Machine-learning estimates, not calculations

## monoclinic HfO2, substitutional La on the Hf site immediately neighbouring K at a site normally held by Hf
estimated HSE06 results
binding energy (positive if they attract) (K_Hf(-1) + La_Hf(-1) → K_Hf–La_Hf(-2)): 0.4 eV